Cd–ZnO(101̄0) interface
functional: ML-r2SCAN with HSE06 band edges
remark: this method failed a lab check
electron injection barrier: 0.08 eV

Sc₂Ti₃CN₄ (100) in I4/mmm, tetragonal
functional: ML-DFT (PBEsol)
surface energy: 1.43 J m-2

SiAs2O7 in P63/m
functional: ML-hybrid DFT (HSE06)
estimated band gap: 5.68 eV

Pt₂ZrIn in Fm3̄m, cubic
functional: ML-DFT (r2SCAN)
intraband plasma frequency: 5.68 eV

amorphous Si₀.₅Ta₀.₄₂La₀.₀₈O₂.₁₇
functional: ML-DFT (r2SCAN)
remark: a learned potential made the glass
formation energy: -3.00 eV per atom

PrSbO₄ in P2₁/c, monoclinic
functional: ML-DFT (r2SCAN)
static εr: 15.2

In2GaBi in P4/mmm
functional: ML-r2SCAN+rVV10
estimated band gap: 0.00 eV

Mg7Sb7MoPdRu14 in Fm-3m
functional: ML-DFT (r2SCAN)
formation energy per atom: -0.27 eV per atom